Surrogate-model predictions

When the nearest-neighbour pair of one Mn atom in place of a host Hf atom and Y occupying one Hf site in polar orthorhombic HfO2 is calculated with estimated HSE06, the binding energy of the pair in charge state -4 is -0.36 eV.
When the K_Ge-N_O pair in alpha-quartz GeO2 [P3121] is calculated with surrogate HSE06, the association energy for K_Ge(-3) + N_O(0) → K_Ge–N_O(-3) is 0.17 eV.
We ran estimated HSE06 on an extra Fe atom between lattice sites adjacent to the Na_W substitutional defect in 2H-WSe2 [P63/mmc] and found that its binding energy of the pair in charge state -1 is 2.15 eV.
When B on Zn's site next to interstitial C in zincite (ZnO) is calculated with ML-predicted HSE06, the binding energy (positive if they attract) (B_Zn(+1) + C_i(0) → B_Zn–C_i(+1)) is 1.3 eV.
We ran surrogate HSE06 on O on N's site next to Se on N's site in w-AlN and found that its binding energy (positive if they attract) (O_N(+1) + Se_N(+1) → O_N–Se_N(+2)) is -0.43 eV.
We ran surrogate HSE06 on Re occupying one Ti site adjacent to a single C atom replacing Ti in anatase (TiO2) and found that its binding energy (positive if they attract) (C_Ti(0) + Re_Ti(+3) → C_Ti–Re_Ti(+3)) is 0.56 eV.
We ran surrogate HSE06 on Sc at a C site next to a Cu_i interstitial in 4H-SiC and found that its binding energy associated with Sc_C(+2) + Cu_i(+1) → Sc_C–Cu_i(+3) is 0.05 eV.
When the 1NN complex of the N interstitial with one Be atom in place of a host Ga atom in wurtzite GaN is calculated with ML-estimated HSE06, the fixed-charge binding energy (q = +2) is 2.75 eV.